Surrogate-model predictions

When In on Al's site next to Zn on Al's site in sapphire (Al2O3) is calculated with surrogate HSE06, the neutral binding energy is 0.1 eV.
When a nearest-neighbor pair of a Cu_i interstitial and P replacing a Si atom in 4H-SiC is calculated with ML-predicted HSE06, the binding energy (positive if they attract) (between neutral defects) is 1.35 eV.